Estimated by a model fitted to DFT

We ran ML-HSE06 on Zn on Be's site next to interstitial Ni in wurtzite BeO (space group P63mc) (remark: shallow levels aren't counted) and found that its transition level above valence band (-2/-4) is 9.36 eV.

When Ag on Si's site next to Se on Si's site in diamond cubic Si (space group Fd-3m) is calculated with ML-estimated HSE06 (remark: shallow levels aren't counted), the transition level above valence band (0/-1) is 0.96 eV.

We ran ML-predicted HSE06 on Na(i)–W(i) in 2H-WS2 (remark: shallow levels aren't counted) and found that its transition level above valence band (+1/0) is 0.87 eV.

We ran estimated HSE06 on Ni(B)–H(i) in h-BN (space group P6_3/mmc) (remark: shallow levels aren't counted) and found that its transition level above valence band (+1/0) is 0.36 eV.

We ran ML-predicted HSE06 on Ag(C)–N(C) in 3C-SiC (space group F-43m) (remark: shallow levels aren't counted) and found that its transition level above valence band (+1/0) is 0.83 eV.

We ran ML-HSE06 on Nb(Zn)–H(i) in wurtzite ZnO (remark: shallow levels aren't counted) and found that its transition level above valence band (+2/0) is 2.48 eV.

When N(O)–Zn(Hf) in ordered Hf0.5Zr0.5O2 (space group Pc) (ordered alloy structure) is calculated with surrogate HSE06 (remark: shallow levels aren't counted), the transition level above valence band (+2/+1) is 1.85 eV.

We ran ML-estimated HSE06 on As(O)–H(i) in cubic Y2O3 (space group Ia-3) (remark: shallow levels aren't counted) and found that its transition level above valence band (0/-2) is 4.14 eV.

When C on O's site next to Hf on Al's site in rhombohedral LaAlO3 (space group R-3c) is calculated with ML-predicted HSE06 (remark: shallow levels aren't counted), the transition level above valence band (0/-1) is 3.19 eV.

We ran ML-predicted HSE06 on Ga(Al)–Nb(Al) in α-Al2O3 (remark: shallow levels aren't counted) and found that its transition level above valence band (-1/-2) is 7.33 eV.

We ran estimated HSE06 on Cu(Ga)–Ni(i) in zinc-blende GaAs (space group F-43m) (remark: shallow levels aren't counted) and found that its transition level above valence band (-1/-2) is 0.88 eV.

When P(Ge)–Sb(Ge) in hexagonal GeO2 is calculated with surrogate HSE06 (remark: shallow levels aren't counted), the transition level above valence band (0/-1) is 5.47 eV.

When C(Ti)–F(O) in anatase TiO2 (space group I4_1/amd) is calculated with ML-estimated HSE06 (remark: shallow levels aren't counted), the transition level above valence band (+2/+1) is 0.66 eV.

When Li(Zn)–Mn(i) in zinc-blende ZnSe is calculated with ML-estimated HSE06 (remark: shallow levels aren't counted), the transition level above valence band (+2/+1) is 0.51 eV.

When As on C's site next to interstitial Fe in C (space group Fd-3m) is calculated with estimated HSE06 (remark: shallow levels aren't counted), the transition level above valence band (0/-1) is 4.66 eV.

We ran estimated HSE06 on C on O's site next to La on Mg's site in MgO (space group Fm-3m) (remark: shallow levels aren't counted) and found that its transition level above valence band (+7/+5) is 0.38 eV.

We ran ML-estimated HSE06 on W(Hf)–Be(i) in baddeleyite-type HfO2 (remark: shallow levels aren't counted) and found that its transition level above valence band (-2/-3) is 5.52 eV.

When Al on Sn's site next to B on Sn's site in rutile SnO2 (space group P42/mnm) is calculated with estimated HSE06 (remark: shallow levels aren't counted), the transition level above valence band (0/-1) is 1.31 eV.

When Cu(i)–O(i) in β-Ga2O3 is calculated with ML-estimated HSE06 (remark: shallow levels aren't counted), the transition level above valence band (+3/+2) is 0.65 eV.

When F on O's site next to W on Sc's site in cubic Sc2O3 (space group Ia-3) is calculated with ML-HSE06 (remark: shallow levels aren't counted), the transition level above valence band (+4/+3) is 2.04 eV.

When Cd(Ti)–Ga(O) in tetragonal SrTiO3 (space group I4/mcm) is calculated with surrogate HSE06 (remark: shallow levels aren't counted), the transition level above valence band (+3/+1) is 1.87 eV.

When As(Ca)–O(F) in CaF2 (space group Fm-3m) is calculated with ML-estimated HSE06 (remark: shallow levels aren't counted), the transition level above valence band (+3/+2) is 1.24 eV.

We ran surrogate HSE06 on Ga(Zr)–Na(i) in monoclinic ZrO2 (remark: shallow levels aren't counted) and found that its transition level above valence band (+2/+1) is 0.33 eV.

We ran estimated HSE06 on Hf(Si)–V(N) in beta-Si3N4 (space group P6_3/m) (remark: shallow levels aren't counted) and found that its transition level above valence band (-2/-3) is 5.2 eV.